At the ML-r²SCAN level, Ba2NiC2 (space group P-3m1) shows a C11 of 106 GPa. According to ML-r²SCAN, NaTh3AuC4N8 (space group P-1) has a C11 of 133 GPa.